Surrogate-model predictions

a Sc5Ge3(10-10)/Al5C3N(0001) junction was studied in ML-predicted r²SCAN+rVV10 (remark: this method failed a lab check: work of separation), where its work of separation equals 1.69 J/m2.
Fm-3m ZrB12(100) on P21212 Pd7Se4(100) was studied in ML-predicted r²SCAN+rVV10, where its work of separation equals 3.09 J/m2.
a HfSe3(001)/La2Hf2O7(110) junction was studied in ML-predicted r²SCAN+rVV10, where its work of separation equals 0.35 J/m2.
Within ML-predicted r²SCAN+rVV10, an YScO3(001)/MnSe(100) junction is found to have a work of separation of 1.16 J/m2.
Within ML-predicted r²SCAN+rVV10, a Zr5Te6(11-20)/Ti5Si3(10-10) junction is found to have a work of separation of 2.7 J/m2.
Pm-3m YB6(110) on P21/m HfTe3(001) was studied in ML-predicted r²SCAN+rVV10, where its work of separation equals 1.3 J/m2.
Immm V3B4(110) on Pmna PdP2O6(010) was studied in ML-predicted r²SCAN+rVV10 (remark: this method failed a lab check: work of separation), where its work of separation equals 1.36 J/m2.
Within ML-predicted r²SCAN+rVV10, Pm-3n Nb3Te(100) on P4/nmm SrTiN2(001) (remark: this method failed a lab check: work of separation) is found to have a work of separation of 1.8 J/m2.